We used a machine-learned model to estimate what the named method would give for every value below; these are not calculations or measurements. Some random noise has been added.

Property: binding energy (positive if they attract) (between neutral defects); system: C on Se's site next to Te on Se's site in 2H-WSe2 (P63/mmc); ML-HSE06 value: 0.0 eV.
The table lists the ML-HSE06 binding energy (drop in energy from two distant neutral defects to one neutral pair) for the nearest-neighbour pair of one tungsten atom adsorbed on the sheet and a single platinum adatom in MoS$_2$ monolayer as 2.2 eV.
Estimated neutral-pair binding energy (positive when the pair is more stable than its separate neutral parts) for magnesium occupying one W site directly beside the tellurium-on-S substitution in WS$_2$ monolayer (ML-HSE06): about 1.4 eV.
ML-HSE06 puts the binding energy for nitrogen occupying one Se site and a single tantalum adatom on neighbouring sites in WSe$_2$ monolayer (remark: all defects neutral) at about 1.5 eV.
Note that the ML-HSE06 association energy (neutral pair from neutral constituents, positive if bound) for the V_B-Cd_B associate in cubic BAs is 1.91 eV.
Within the ML-HSE06 approximation, the association energy for neutral pair from neutral constituents (positive if bound) for Pd on Ga's site next to interstitial Ta in β-Ga2O3 (C2/m) takes the value 3.60 eV.
With the ML-HSE06 functional, the pair binding energy (energy cost of separating the pair) for neutral defects for a pair made of ruthenium incorporated on the titanium sublattice and molybdenum incorporated on the strontium sublattice in antiferrodistortive SrTiO3 works out to 3.03 eV.
Here the binding energy (positive if they attract) (between neutral defects) for the Bi-S pair (BiO–SO) in rutile titania (P42/mnm, no. 136) is given by ML-HSE06 as 1.91 eV.
Our ML-HSE06 estimate of the binding energy for neutral defects (positive if bound) for a Si-on-O substitution paired with an Au interstitial in rutile GeO2 (P42/mnm) is 2.7 eV.
Density functional theory with ML-HSE06 puts the pairing energy (> 0 is attractive) for neutral defects for interstitial Cl next to interstitial Ni in bixbyite In2O3 (Ia-3) at 3.1 eV.
In the ML-HSE06 description of the Co–P complex (Co_i–P_La) in rhombohedral LaAlO3 (#167), the complex binding energy (neutral defects, energy released on pairing) is 2.36 eV.
If ML-HSE06 is used for the Sr-B pair (Sr_Ti–B_Ti) in rutile (TiO2), the resulting binding energy of the complex (neutral pair from neutral constituents, energy cost of separating the pair) is 0.56 eV.
